Neural-network predictions for possibly hypothetical materials

Q: What does ML-r2SCAN meta-GGA give for ScAgSi in No. 62 (remark: without LO-TO splitting)?
A: The highest Γ-point phonon frequency is 347 cm-1.

Task: estimate the ML-r2SCAN+rVV10 with HSE06 band edges result for a substitutional vanadium impurity at the Mg site in Mg2HgTe3 in No. 9 (remark: further charges may be stable).
Answer: (0/1-) charge transition level above the VBM 2.2 eV

Task: estimate the ML-GGA-PBEsol result for Ti8Ge2BiSb in No. 140.
Answer: B0 129 GPa

Task: estimate the ML-DD-RSH-CAM with spin-orbit coupling result for Al3Zn9Te7As3S2 in No. 160.
Answer: predicted Eg 1.8 eV

Q: What does ML-HSE06 + SOC give for the ZnxCd1−xSe (x = 0.5625)/InxGa1−xP (x = 0.625) heterojunction, (001) orientation, at the in-plane lattice constant of InP (remark: this method failed a lab check)?
A: The conduction band lineup (second layer measured from the first layer) is 0.1 eV.

Task: estimate the ML-r2SCAN+rVV10 result for melt-quenched amorphous Hf0.8Y0.1La0.1O1.9 (remark: a learned potential made the glass).
Answer: energy of formation from the elements -3.8 eV per atom

Task: estimate the ML-r2SCAN meta-GGA result for melt-quenched amorphous Si0.61Y0.3Ti0.06Sc0.03O1.835 (remark: a learned potential made the glass).
Answer: form. energy -3.2 eV per atom

Q: What does ML-r2SCAN meta-GGA give for the interface between crystalline Cr3V and amorphous ZrO2 (remark: a learned potential made the glass)?
A: The unrelaxed W_sep is 3.6 J/m2.

Q: What does ML-r2SCAN meta-GGA give for Al4Cd2O in No. 12?
A: The B0 is 78 GPa.

Q: What does ML-r2SCAN meta-GGA give for the NaMoO3(121) surface in No. 62?
A: The vacuum work function is 4.2 eV.

Task: estimate the ML-r2SCAN meta-GGA result for the (100) surface of MnNi2AgN in P4/mmm.
Answer: E_surf 1.6 J/m2

Task: estimate the ML-r2SCAN+rVV10 with HSE06 band edges result for a Fm-3m KCl (100)/I4/mmm Sr2TiO4 (001) junction.
Answer: valence band lineup (film measured from the substrate) -2.2 eV